At the ML-r2SCAN shifted to the HSE06 gap level, K2Ni3S4 (Fmmm) shows a zero-frequency electronic refractive index of 2.45.
According to ML-r2SCAN+rVV10 shifted to the HSE06 gap, C4H4I2PdN8O6 (P21/c) has a zero-frequency electronic refractive index of 1.96.
At the ML-r2SCAN shifted to the HSE06 gap level, Mg3(TeO3)2Cl2 (P4/mmm) shows a zero-frequency electronic refractive index of 1.85.
According to ML-r2SCAN shifted to the HSE06 gap + spin-orbit coupling, HgC4N2H4Br2 (C2/m) has a zero-frequency electronic refractive index of 1.95.
At the ML-r2SCAN+U shifted to the HSE06 gap level, FeTi2TaO8 (Pmma) shows a zero-frequency electronic refractive index of 2.32.
At the ML-r2SCAN shifted to the HSE06 gap level, ZnSO4·H2O (C2/c) shows a zero-frequency electronic refractive index of 1.62.
According to ML-r2SCAN+rVV10 shifted to the HSE06 gap, LaSe2Cl2 (C2/m) has a zero-frequency electronic refractive index of 2.30.
At the ML-r2SCAN+rVV10 shifted to the HSE06 gap level, Rb18Y5Tl27Se30 (P21/c) shows a zero-frequency electronic refractive index of 2.66.
At the ML-r2SCAN+rVV10 shifted to the HSE06 gap level, niobium oxytrifluoride (P-1) shows a zero-frequency electronic refractive index of 1.73.
At the ML-r2SCAN shifted to the HSE06 gap + spin-orbit coupling level, LiMo2Br5 (C2/c) shows a zero-frequency electronic refractive index of 2.21.
According to ML-r2SCAN+rVV10 shifted to the HSE06 gap, Li2SrCdAs2 (P3m1) has a zero-frequency electronic refractive index of 3.04.
At the ML-r2SCAN shifted to the HSE06 gap level, SrNiPdO3 (Imm2) shows a zero-frequency electronic refractive index of 2.43.
According to ML-r2SCAN shifted to the HSE06 gap, SrCu2F6 (P42/mnm) has a zero-frequency electronic refractive index of 1.497.
According to ML-r2SCAN shifted to the HSE06 gap + spin-orbit coupling, YInSe3 (P21/m) has a zero-frequency electronic refractive index of 2.52.
At the ML-r2SCAN shifted to the HSE06 gap level, CoBeO2 (Pna21) shows a zero-frequency electronic refractive index of 1.89.
According to ML-r2SCAN+rVV10 shifted to the HSE06 gap, SrCa3Mg4F16 (Pnma) has a zero-frequency electronic refractive index of 1.435.